Rough figures, taken from calculations and perturbed at random

{"formula": "α-gallium nitride", "case": "complex formed by a Cd dopant on a Ga site and a Zn dopant on a Ga site", "xc": "approximate HSE06", "acceptor level (0/−) above Ev [eV]": 0.34}